ML estimates for known or invented materials (not simulated directly).

Sc3Pt2Os4 [P-1] was studied in ML-r2SCAN, quasi-harmonic to first order, where its r²SCAN orientation-averaged coefficient of linear thermal expansion at 300 K equals 7.2 ppm/°C.

Within ML-r²SCAN, CrIrO4 [I41md] is found to have a mean linear CTE at 300 K of 3.9 ppm/°C.

Within ML-r2SCAN, quasi-harmonic to first order, Ga2NiRh [P2/m] is found to have a r²SCAN orientation-averaged coefficient of linear thermal expansion at 300 K of 12.9 ppm/°C.

HfTi13Se8 [Ama2] was studied in ML-r²SCAN, where its mean linear CTE at 300 K equals 10.0 ppm/°C.

Within ML-r²SCAN, Tl2WO4 [Fddd] is found to have a mean linear CTE at 300 K of 19.9 ppm/°C.

Within ML-r2SCAN, quasi-harmonic to first order, MnGaSi [I4mm] is found to have a r²SCAN orientation-averaged coefficient of linear thermal expansion at 300 K of 9.2 ppm/°C.

Within ML-r2SCAN, quasi-harmonic to first order, Zn8Mn [P4/nbm] is found to have a r²SCAN orientation-averaged coefficient of linear thermal expansion at 300 K of 23.5 ppm/°C.

Within ML-r2SCAN, quasi-harmonic to first order, Mg4Sb2O9 [P-3c1] is found to have a r²SCAN orientation-averaged coefficient of linear thermal expansion at 300 K of 7.8 ppm/°C.

Within ML-r²SCAN, Ge2Ba [I4/mmm] is found to have a mean linear CTE at 300 K of 21.1 ppm/°C.

Within ML-r²SCAN, YTaO4 [C2/c] is found to have a mean linear CTE at 300 K of 8.8 ppm/°C.

Li12Zn2Ga12C3 [R-3m] was studied in ML-r2SCAN, quasi-harmonic to first order, where its r²SCAN orientation-averaged coefficient of linear thermal expansion at 300 K equals 21.2 ppm/°C.

Within ML-r²SCAN, HfZnSi2 [P42/mmc] is found to have a mean linear CTE at 300 K of 10.9 ppm/°C.

Within ML-r2SCAN, quasi-harmonic to first order, Sc24TaCo7As4 [I4/mmm] is found to have a r²SCAN orientation-averaged coefficient of linear thermal expansion at 300 K of 11.0 ppm/°C.

Within ML-r²SCAN, Tl3GaO6 [Cmc21] is found to have a mean linear CTE at 300 K of 9.2 ppm/°C.

Within ML-r2SCAN, quasi-harmonic to first order, NiPd4Cu5 [P4/mmm] is found to have a r²SCAN orientation-averaged coefficient of linear thermal expansion at 300 K of 13.3 ppm/°C.

GeTe2 [Pbcn] was studied in ML-r2SCAN, quasi-harmonic to first order, where its r²SCAN orientation-averaged coefficient of linear thermal expansion at 300 K equals 17.2 ppm/°C.

Within ML-r²SCAN, PtSi [Pnma] is found to have a mean linear CTE at 300 K of 9.1 ppm/°C.

Within ML-r2SCAN, quasi-harmonic to first order, Sr2VO4Cl [Pbcm] is found to have a r²SCAN orientation-averaged coefficient of linear thermal expansion at 300 K of 15.2 ppm/°C.

Within ML-r2SCAN+rVV10, PdO2 [Pbca] is found to have a mean linear CTE at 300 K of 5.4 ppm/°C.

K2Sc2O(OH)6 [Aea2] was studied in ML-r2SCAN, quasi-harmonic to first order, where its r²SCAN orientation-averaged coefficient of linear thermal expansion at 300 K equals 22.5 ppm/°C.

Within ML-r2SCAN, quasi-harmonic to first order, NdOF [R-3m] is found to have a r²SCAN orientation-averaged coefficient of linear thermal expansion at 300 K of 11.3 ppm/°C.

Within ML-r2SCAN, quasi-harmonic to first order, LiSrPd2As2 [P-3m1] is found to have a r²SCAN orientation-averaged coefficient of linear thermal expansion at 300 K of 18.0 ppm/°C.

Cr5Si [Pmmn] was studied in ML-r2SCAN, quasi-harmonic to first order, where its r²SCAN orientation-averaged coefficient of linear thermal expansion at 300 K equals 12.1 ppm/°C.

La2MgZnRu2 [R3] was studied in ML-r2SCAN, quasi-harmonic to first order, where its r²SCAN orientation-averaged coefficient of linear thermal expansion at 300 K equals 10.3 ppm/°C.